ML estimates for possibly hypothetical materials.

[ML-DD-RSH-CAM with spin-orbit coupling] Cd2Si2AsP3 (space group C2): predicted band gap = 1.96 eV
[ML-r2SCAN on a learned potential's paths] SrZrWO6 (space group P-31c), Sr vacancy (V_{Sr}) diffusion, ion charge: 2, path: the easiest: migration barrier = 2.31 eV
[ML-r2SCAN] TlHgAlF6 (space group Imma) (remark: without LO-TO splitting): highest zone-center phonon frequency = 617 cm⁻¹
[ML-r2SCAN with HSE06 band edges] Zn8Sn15GeO40 (space group Cm), V_{Zn} (remark: further charges may be stable): transition level above valence band (+1/0) = 0.89 eV
[ML-HSE06+SOC] interface of InP1−xSbx (x = 0.1875) with GaAs1−xSbx (x = 0.8125), strained to InP (001) (remark: this method failed a lab check): electron barrier from the first layer into the second = 0.47 eV
[ML-r2SCAN+rVV10] lithium metaperiodate(1 0 1) surface (space group P21/c): ionization potential = 8.40 eV
[an ML model of the study of a defect (r2SCAN+rVV10, against HSE06's band edges)] CeThW3S10 (space group P321), Co_{i} (remark: further charges may be stable): defect's formation energy in mid-gap, under the growth that favours it = 1.38 eV
[ML-HSE06] LaGa3SnS7 (space group P21/c): predicted band gap = 3.09 eV
[ML-r2SCAN with hybrid band edges] a-Dy0.9Ga0.1O1.5 in contact with 1L-WS2 (remark: a learned potential made the glass; this method failed a lab check; 4f levels left out): electron barrier = 2.82 eV
[ML-HSE06] Cr2CuSe (space group Cmcm): predicted band gap = 0.00 eV
[ML-r2SCAN] InAlP2(110)/IrSi interface: interface energy = 1.26 J/m²
[ML-r2SCAN] Ta4CoGe(1 1 0) surface (space group Cmme): work function = 4.11 eV